These calculated values have been blurred a little, so none is exact.

For the segregation energy per defect of a Σ9(221) grain boundary in Mo with S in hole 1, approximate DFT (r2SCAN) yields -2.72 eV.
For the valence band discontinuity ΔEv (positive if higher in In2Se3-tet) of a vertical BiOBr/In2Se3-tet heterostructure of monolayers (remark: this method failed a lab check: barrier for holes), approximate r²SCAN+rVV10 with HSE06 band edges yields about 2.56 eV.
With the approximate PBE0 functional, the E(4-/2-) - E_VBM for Hf on Al's site next to Si on Al's site in α-Al2O3 (R-3c) (remark: Hf_Al–Si_Al(-4) can rearrange into a lower defect; some electrons of Hf_Al–Si_Al(-4) may be the host's own) works out to about 8.20 eV.
The electron barrier height shift obtained with approximate r²SCAN (Ansatz, unrelaxed) for S for Si in plane 1 (site 1, with 2 Ti and 3 Si as neighbours) at a contact of amorphous Ti0.33Si0.67 on Si, sample 1 is -0.27 eV.
Our approximate r²SCAN+rVV10 with HSE06 band edges estimate of the valence band discontinuity ΔEv (positive if higher in RbI) for Fm-3m RbI(100) on R-3m Bi2Te3(0001) is -0.85 eV.
The pairing energy (positive means attraction) for Fermi energy at mid-gap for C incorporated on the O sublattice complexed with an interstitial H atom (C_O–H_i) in monoclinic Ga2O3, according to approximate hybrid DFT (HSE06), is -0.54 eV.
Within approximate r²SCAN+rVV10, the work of separation W_sep for GeS(100) (Pnma) on a Sc2O2S(0001) (P63/mmc) substrate comes to 0.32 J/m².
The approximate DFT (r2SCAN) minimum computed energy of the pair at 4.22 Å relative to the pair at its shortest separation (total charge 0) for Ge incorporated on the Y sublattice complexed with N incorporated on the O sublattice (GeY–NO) in cubic Y2O3 (No. 206) is 1.17 eV.
Checked the approximate DFT (r2SCAN) unrelaxed work of separation for crystalline W on an a-ZrO2 substrate, interfacial oxygen 2 nm⁻² (remark: a learned potential made the glass) and got about 3.56 J/m².
In the case of diffusion of F-site O via F vacancies in fluorite-type CaF2 (No. 225, charge state 0), the 3D migration barrier from approximate hybrid DFT (HSE06) is 1.3 eV.
For a Σ13(510) CSL boundary in W with solute P placed interstitially at site no. 3, the approximate r²SCAN (VASP, on a learned potential's structure, coarse mesh) segregation energy per defect is about -1.89 eV.
Method: approximate hybrid DFT (HSE06); property: pairing energy (positive means attraction) for B_Ga (q = +1) + Cd_Ga (q = 0) → (B_Ga-Cd_Ga) (q = +1); structure: B on Ga's site next to Cd on Ga's site in wurtzite GaN (P63mc); value: about 0.1 eV.
For F incorporated on the O sublattice complexed with an interstitial H atom (F_O–H_i) in cubic Sc2O3, the approximate PBE0 acceptor ionization energy (-/0) is about 5.7 eV.
